Machine-learning estimates, not calculations

Formula & System & Theory & Result \\
\hline
wurtzite GaN & nearest-neighbour configuration of Mo substituting for Ga and a single B atom replacing Ga & ML-HSE06 & reaction energy gain for B_Ga(0) + Mo_Ga(+3) → B_Ga–Mo_Ga(+3) 0.25 eV \\
litharge-type SnO & complex of one P atom in place of a host O atom and N on the O sublattice at nearest-neighbour separation & estimated HSE06 & complex binding energy, N_O(-1) + P_O(-1) + 2 h⁺ → N_O–P_O(0) 0.59 eV \\
4H-SiC & N atom at an interstitial site beside Pd on the C site & ML-predicted HSE06 & binding energy with pair and constituents neutral 1.48 eV \\
baddeleyite (ZrO2) & nearest-neighbor pair of Si in place of one Zr atom and a Na atom occupying a Zr site & ML-predicted HSE06 & complex binding energy, Na_Zr(-3) + Si_Zr(0) → Na_Zr–Si_Zr(-3) 0.92 eV \\